Surrogate-model predictions

Within ML-predicted r²SCAN+rVV10, NiGe(001) deposited on LiCl(100) (remark: this method failed a lab check: work of separation) is found to have a work of separation W_sep of 0.3 J/m².

Within ML-predicted r²SCAN+rVV10, PrCd(100) deposited on Ta₂Si(101) is found to have a work of separation W_sep of 2.8 J/m².

Within ML-predicted r²SCAN+rVV10, Be(101̄1) deposited on NbB₂(101̄1) is found to have a work of separation W_sep of 3.2 J/m².

TmNiSb(110) deposited on BaZrO₃(110) was studied in ML-predicted r²SCAN+rVV10, where its work of separation W_sep equals 1.8 J/m².

Within ML-predicted r²SCAN+rVV10, Pmmn RuB2(001) on F-43m HfPdSn(100) (remark: this method failed a lab check: work of separation) is found to have a work of separation W_sep of 3.2 J/m².

TlCl(110) deposited on Y₂O₃(110) was studied in ML-predicted r²SCAN+rVV10, where its work of separation W_sep equals 1.1 J/m².

Within ML-predicted r²SCAN+rVV10, TiAl(101) in contact with anti-CdI2-type Nb₂C(0001) (remark: this method has passed no lab check, and failed one on pairs that react) is found to have a work of separation W_sep of 4.3 J/m².

Within ML-predicted r²SCAN+rVV10, α-W(111) deposited on Ti₂AlC(0001) is found to have a work of separation W_sep of 4.3 J/m².